Properties predicted by machine learning for possibly hypothetical materials.

compound	symmetry	system	method	remark	result
GaN with an a-Ta0.6Si0.4O1.67N0.42 overlayer	-	-	ML-r²SCAN with hybrid band edges	a learned potential made the glass; this method failed a lab check	conduction band offset (barrier for electrons) 1.3 eV
W3Rh	#194	-	ML-DFT-r2SCAN	-	shear modulus of elasticity 135 GPa
amorphous Ge47S6Se47	-	-	an ML model of a learned potential	-	mass density 4.5 g/cm³
Ga2AlSb3	#119	Co-on-Ga substitution (Co_Ga)	ML-DFT-HSE06	further charges may be stable	charge-state transition level (0/−1) referenced to the VBM 0.0 eV
Li2Zn3S4(110) slab	#111	-	ML-DFT-r2SCAN	-	valence band maximum below the vacuum level 6.0 eV
VSb2	Fd-3m	(311) surface	ML-BEEF-vdW, on RPBE's structures	-	H adsorption energy (BEEF-vdW) 0.1 eV
ScMgGa2(112) slab	#63	-	ML-RPBE	-	DFT-RPBE CO adsorption energy -0.9 eV
BaGeTe3	#15	V_Ba migration, ion charge: 2, path: the easiest	ML-HSE06 on a learned potential's paths	-	diffusion energy barrier 0.8 eV
Sn8Sc	#143	-	ML-DFT-PBEsol	-	electrical resistivity at 300 K 37 μΩ-cm
Hg3BeS4	#121	Be_i diffusion, ion charge: 2, path: the easiest	ML-HSE06 on a learned potential's paths	-	diffusion energy barrier 0.9 eV
NiB–CdSe(000-1) interface	-	-	ML-r²SCAN with HSE06 band edges	this method failed a lab check	ΦBn 0.1 eV
Mo3Si–GaN(0001) interface	-	-	ML-r²SCAN with HSE06 band edges	this method failed a lab check	ΦBn 0.9 eV
BiNi2ScO6(31-42) slab	#146	-	ML-DFT-r2SCAN	-	valence band maximum below the vacuum level 5.7 eV
trigonal GeO2(10-10)/cubic TiNiSn(110) junction, fit 2	-	-	ML-r²SCAN+rVV10 with HSE06 band edges	-	barrier height for holes going from GeO2 to TiNiSn -3.6 eV
Ir–O-terminated diamond(001) interface	-	-	ML-DFT-r2SCAN	-	interface energy 1.5 J m-2
Ca3RuN3	#63	-	ML-DFT-r2SCAN	-	Tr(κL)/3 of the isotopically pure material at room temperature (BTE, r2SCAN functional) 6 W/m·K